Sr2NiCl3 (P63/mmc) / ML-r2SCAN / elastic shear modulus 13 GPa
Zr2Cd2GaB (Ama2) / ML-r2SCAN / elastic shear modulus 65 GPa
KGaO2 (Fd-3m) / ML-r2SCAN+rVV10 / elastic shear modulus 32 GPa
Hf8TaSi6Te2Se3 (P4/nmm) / ML-r2SCAN / elastic shear modulus 46 GPa
Na2SnGeP2 (Pbcm) / ML-r2SCAN / elastic shear modulus 21 GPa
NaSr9Mg3Pt7 (R-3m) / ML-PBEsol / elastic shear modulus 17 GPa
Na2AuHgSbTe (P-6m2) / ML-r2SCAN+rVV10 / elastic shear modulus 15 GPa
BaMn5Ge2 (Immm) / ML-r2SCAN / elastic shear modulus 42 GPa
Cu24Ti3Mo4TcSe32 (R-3m) / ML-r2SCAN / elastic shear modulus 21 GPa
TcNiSi2 (P4/nmm) / ML-PBEsol / elastic shear modulus 116 GPa
TiAgZnIn (P4mm) / ML-r2SCAN / elastic shear modulus 44 GPa
MgGaAlTe3Se (P1) / ML-r2SCAN+rVV10 / elastic shear modulus 18 GPa
BaGeO2S (Cmcm) / ML-r2SCAN / elastic shear modulus 25 GPa
KNiNbO4 (R-3) / ML-r2SCAN+U / elastic shear modulus 27 GPa
Ti5Hf4 (P-31m) / ML-PBEsol / elastic shear modulus 45 GPa
YSb5TeS8 (I4_1md) / ML-r2SCAN / elastic shear modulus 17 GPa